Crystal & Symmetry & System & Method & Ionisation energy [eV] \\
\hline
monoclinic K$_2$Cd$_2$O$_3$ & #12 & (100) surface & ML-r²SCAN & 3.2 \\
orthorhombic barium indate & #62 & (100) surface & ML-r2SCAN+rVV10 & 5.3 \\
triclinic Al$_3$Zn$_3$Bi$_3$Te$_2$Se & #2 & (10$\bar{1}$) surface & ML-r2SCAN+rVV10 & 4.9 \\
monoclinic HfAl$_4$O$_8$ & #15 & (001) surface & ML-r²SCAN & 7.4 \\
triclinic Ac$_4$YSi$_2$SbO$_8$F$_4$ & #2 & (10$\bar{1}$) surface & ML-r²SCAN & 3.9 \\
orthorhombic HfW$_4$O$_{12}$ & #59 & (010) surface & ML-r²SCAN & 5.2 \\
orthorhombic Ba$_2$CuF$_6$ & #64 & (100) surface & ML-r²SCAN & 6.9 \\
orthorhombic MgInGaS$_4$ & #74 & (011) surface & ML-r²SCAN & 5.6 \\
orthorhombic strontium bromide & #60 & (110) surface & ML-r²SCAN & 7.2 \\
orthorhombic RaGe & #19 & (001) surface & ML-r²SCAN & 1.8 \\
orthorhombic LaMoO$_3$ & #62 & (121) surface & ML-r2SCAN+U & 4.3 \\
monoclinic BaC$_2$F$_2$N$_4$·3H$_2$O & #14 & (100) surface & ML-r2SCAN+rVV10 & 6.6 \\